Machine-learning estimates, not calculations

Crystal; Method; Remark; Result
film of Ru(10-11) (P63/mmc) on WSi2(001) (I4/mmm); ML-predicted r2SCAN+rVV10; -; separation work 5.16 J m-2
Fd-3m LaPt2(110) on Cmcm LaRh(010); ML-predicted r2SCAN+rVV10; -; separation work 2.46 J m-2
film of NbC(100) (Fm-3m) on RhTe(10-10) (P63/mmc); ML-predicted r2SCAN+rVV10; -; separation work 0.92 J m-2
I4/mmm Ba2ZnN2(101) on R-3m TlSbTe2(01-12); ML-predicted r2SCAN+rVV10; -; separation work 0.43 J m-2
film of BaZrO3(110) (Pm-3m) on HfO2(100) (P42/nmc); ML-predicted r2SCAN+rVV10; -; separation work 1.57 J m-2
film of Cr(100) (Im-3m) on ZrRh3(111) (Pm-3m); ML-predicted r2SCAN+rVV10; -; separation work 3.87 J m-2
K(110) coating on Co2Si-type Ni2Si(210); ML-predicted r2SCAN+rVV10; this method has passed no lab check, and failed one on pairs that react; ideal work of separation (W_sep) 1.25 J m-2
film of Tm2O2S(01-11) (P-3m1) on Nb2O5(100) (C2/c); ML-predicted r2SCAN+rVV10; -; separation work 1.11 J m-2
film of Ti3InN(100) (Pm-3m) on LaAsTe(101) (Pnma); ML-predicted r2SCAN+rVV10; this method failed a lab check: work of separation; separation work 1.94 J m-2
film of Pb3O4(100) (Pbam) on SrO(100) (Fm-3m); ML-predicted r2SCAN+rVV10; -; separation work 0.78 J m-2
film of V2C(010) (Pbcn) on NiO(100) (Fm-3m); ML-predicted r2SCAN+rVV10; this method failed a lab check: work of separation; separation work 1.74 J m-2
Ce(111) coating on FeB-type TiSi(210); ML-predicted r2SCAN+rVV10; this method has passed no lab check, and failed one on pairs that react; ideal work of separation (W_sep) 2.54 J m-2
film of LaH2(110) (Fm-3m) on NaInSe2(01-12) (R-3m); ML-predicted r2SCAN+rVV10; this method failed a lab check: work of separation; separation work 1.81 J m-2
La(111) coating on rock salt-type KCl(001); ML-predicted r2SCAN+rVV10; this method failed a lab check: a work of adhesion's change between two substrates; ideal work of separation (W_sep) 0.43 J m-2
P-3m1 La2O3(0001) on R-3m RbHoS2(11-20); ML-predicted r2SCAN+rVV10; -; separation work 0.8 J m-2
film of Be(0001) (P63/mmc) on RuO2(101) (P42/mnm); ML-predicted r2SCAN+rVV10; -; separation work 4.14 J m-2
film of Ti3Al(0001) (P63/mmc) on RbAgO(101) (I4/mmm); ML-predicted r2SCAN+rVV10; this method failed a lab check: work of separation; separation work 0.75 J m-2
film of Sm2O2S(01-11) (P-3m1) on ZrO2(111) (Fm-3m); ML-predicted r2SCAN+rVV10; -; separation work 1.18 J m-2
film of HfSi(001) (Pnma) on RbTbSe2(0001) (R-3m); ML-predicted r2SCAN+rVV10; this method failed a lab check: work of separation; separation work 0.31 J m-2
film of Ir(100) (Fm-3m) on NaBiO3(0001) (R-3); ML-predicted r2SCAN+rVV10; this method failed a lab check: work of separation; separation work 2.69 J m-2
film of Cu2ZnSiTe4(110) (I-42m) on MgBe2N2(10-11) (P-3m1); ML-predicted r2SCAN+rVV10; -; separation work 0.57 J m-2
P63/mmc Ti2AlN(0001) on P213 PtAl(111); ML-predicted r2SCAN+rVV10; -; separation work 4.59 J m-2
film of Dy(10-11) (P63/mmc) on PtAl(100) (P213); ML-predicted r2SCAN+rVV10; -; separation work 3.19 J m-2
film of Al(100) (Fm-3m) on SnO2(101) (P42/mnm); ML-predicted r2SCAN+rVV10; this method failed a lab check: work of separation; separation work 2.69 J m-2